Values estimated by a neural network for known or invented materials:

* Ca3Au8Al3 (111) surface in C2/m: ML-r2SCAN specific surface energy 0.9 J/m^2